compound; space group; method; spin polarization of the current [%]
Ni₃Co; I4/mmm, No. 139; ML-r2SCAN; 52
Sc4Fe3Zn; P4/mmm; ML-r2SCAN; 50
NiRu₃; P6̄m2, No. 187; ML-r2SCAN; -2
Ce₂AuS₄; Fdd2, No. 43; ML-r2SCAN; 92
Y₁₂CrAu₃C₇; Pmc2₁, No. 26; ML-r2SCAN; -4
V₆Cr₃Mn; P2₁/m, No. 11; ML-r2SCAN; -8
Li₃Rh₄Ir; C2/m, No. 12; ML-r2SCAN; 2
Ni₂Rh; Cmcm, No. 63; ML-r2SCAN; 25
Mo₃Bi; Pm3̄n, No. 223; ML-r2SCAN; 5
Zr₅CuAl₄; P4/mmm, No. 123; ML-r2SCAN; -1
LiFeMo₄S₁₀; Pm, No. 6; ML-r2SCAN; 10
TaNb₆Mo₅; Cmmm, No. 65; ML-r2SCAN; 1
MgSc₂Zn₉Co₅Rh₁₂; Cm, No. 8; ML-r2SCAN; 51
Zr₃Mn₂₂Al₇Si₉; P2₁3, No. 198; ML-r2SCAN; 7
Pt₃Ru; P6̄m2, No. 187; ML-r2SCAN; 1
NiIrO₄; Cmcm, No. 63; ML-r2SCAN+U; 10
Ba₂Al₉Fe₂₁Pd₁₈; P6̄m2, No. 187; ML-r2SCAN; 55
Mg₅Mn₅Te₁₆; Immm, No. 71; ML-r2SCAN+rVV10; 72
RuY₆Zn₅; Cmmm, No. 65; ML-r2SCAN; -2
Ce₅SnGe₂; I4/mcm, No. 140; ML-r2SCAN; -12
Rh₄Zn₄Cu₅; I4/m, No. 87; ML-r2SCAN; 26
Ga₆CuMg₂; C2/m, No. 12; ML-r2SCAN; 11
Mn₂Co₂RhPdAl₂; P4̄m2, No. 115; ML-r2SCAN; 72
Ru6CN; R-3; ML-r2SCAN; 1
Co₅Al₂SiB₂; P4/mbm, No. 127; ML-r2SCAN; 33
Sc₂NiPt₂; C2/m, No. 12; ML-r2SCAN; 5
Pd₂MnAlSe₄; I4̄2m, No. 121; ML-r2SCAN; 56
Ti₅GdTe₁₂; C2/m, No. 12; ML-r2SCAN+rVV10; -9
Nb₂IrAl₂B₂; Cmmm, No. 65; ML-r2SCAN; 4
Sr₄Mn₃Al₁₁Zn₁₄; P4/mmm, No. 123; ML-r2SCAN; 18
Cu3CaNi4O12; Im-3; ML-r2SCAN+U; 100
La7In6Cu3Ag; P4/mbm; ML-r2SCAN; -3